According to ML-r2SCAN+rVV10 with HSE06 band edges, K on Ba's site in BaSe (space group Fm-3m) (remark: further charges may be stable) has a (-/0) CTL above the VBM of 0.32 eV.

At the ML-r2SCAN with HSE06 band edges level, V_{O} in Ge2O13Sn2Ta2 (space group #8) (remark: further charges may be stable) shows a (-/0) CTL above the VBM of 3.74 eV.

According to ML-r2SCAN+rVV10 with HSE06 band edges, N on S's site in AgInTeS (space group Cc) (remark: further charges may be stable) has a (-/0) CTL above the VBM of 0.16 eV.

According to ML-HSE06, Tl_{Pb} in OPb (space group #129) (remark: further charges may be stable) has a (-/0) CTL above the VBM of 0.37 eV.

At the ML-r2SCAN with HSE06 band edges level, Sb_{Sn} in GeMg2P4Sn (space group #82) (remark: further charges may be stable) shows a (-/0) CTL above the VBM of 1.93 eV.

According to ML-r2SCAN with HSE06 band edges, Tb on Ge's site in K3Ge(OH)S3·H2O (space group P-1) (remark: further charges may be stable; 4f levels left out) has a (-/0) CTL above the VBM of 1.56 eV.

According to ML-r2SCAN with HSE06 band edges, Pt vacancy in Zr2Pt2CuSb (space group I-42d) (remark: further charges may be stable) has a (-/0) CTL above the VBM of 0.90 eV.

At the ML-r2SCAN with HSE06 band edges level, N on Se's site in BiIrSe (space group P213) (remark: further charges may be stable) shows a (-/0) CTL above the VBM of 0.70 eV.